Formula; Symmetry; Functional; vib. free energy (50 K) [meV atom⁻¹]
hexagonal Sc₂H₃As₃O₉; P6₃/m, hexagonal; ML-r2SCAN; 104
orthorhombic BiCu₂Nd₂; Cmmm, orthorhombic; ML-r2SCAN; 17
monoclinic SnZnCu₂TeSe₃; Pm, monoclinic; ML-r2SCAN; 24
tetragonal Co₂CaSi₂; I4/mmm, tetragonal; ML-r2SCAN; 50
MoPt3; P63/mmc; ML-r2SCAN; 24
monoclinic KY₂GeBi₂IO₁₃; Cm, monoclinic; ML-r2SCAN; 62
LiNpO3; R3c; ML-r2SCAN+U; 60
RbK2Au3As2; R-3m; ML-r2SCAN+rVV10; 16
tetragonal Nb₄N₅; I4/m, tetragonal; ML-r2SCAN; 69
tetragonal Ba₄Ac₆Te₃Pt₂Se₄; I4₁/amd, tetragonal; ML-r2SCAN+rVV10; 14
orthorhombic Mn₃SiO₄F₂; Pnma, orthorhombic; ML-r2SCAN+U; 66
In2I3F3; C2/m; ML-r2SCAN; 28
monoclinic Co₂CrNaRb₂Cl₁₂; Cm, monoclinic; ML-r2SCAN+U+rVV10; 31
SnF4; I4/mmm; ML-r2SCAN+rVV10; 54
monoclinic Co₂₀Ta₉Si₃B₆As₃; Cm, monoclinic; ML-r2SCAN; 50
orthorhombic AlAuTe₂; Ibam, orthorhombic; ML-r2SCAN+rVV10; 24